However they are worded, all statements below give machine-learned estimates of the named method's results, not calculations or measurements. Some random noise has been added.

The table lists the surrogate r2SCAN+rVV10 interfacial work of separation (both surfaces relaxed, impurity retained by the one that binds it more strongly) for a film of Cr(110) on tungsten carbide-type TaN(10-10) with 1.1e15 atoms/cm² of Cl at the interface (remark: this method has passed no lab check, and failed one on pairs that react) as 0.2 J/m².
If you need the interfacial segregation energy (energy at the preferred interface site, taking the semiconductor interior as zero) for Mg on the Si sublattice where V2C (relaxed from COD 1533881) meets Si(001) (remark: an idealized interface), surrogate r2SCAN gives about -3.60 eV.
This section concerns interstitial C at an interface site in the Li (bcc)/Ge(110) stack (remark: an idealized interface), whose interfacial dopant segregation energy in surrogate r2SCAN is about -2.7 eV.
The surrogate HSE06 functional places the pairing energy (isolated neutral defects minus neutral pair, positive if bound) for one Cr atom in place of a host Mo atom adjacent to the Si_Se substitutional defect in monolayer MoSe2 at 1.1 eV.
The surrogate r2SCAN result for the relaxed work of separation of the Sc(0001)/bixbyite-type In2O3(110) interface with 9.6e14 S atoms per square centimetre (remark: not checked against measurements) is 5.0 J/m².
